# Neural-network predictions for possibly hypothetical materials (not simulated directly)

- hexagonal Ta2GaC(0001)/cubic MgSe(100): ML-r2SCAN+rVV10 with HSE06 band edges (remark: this method failed a lab check) Schottky barrier Φ_p 2.80 eV